Estimates for ideal, clean interfaces

According to ML-predicted r²SCAN+rVV10, orthorhombic KO(010)/tetragonal Ca₄As₂O(001) has an ideal work of separation of 1.03 J/m2.

At the ML-predicted r²SCAN+rVV10 level, AlB2-type YSi₂(101̄0)/tetragonal MgSiAs₂(101) (remark: this method failed a lab check: work of separation) shows an ideal work of separation of 0.98 J/m2.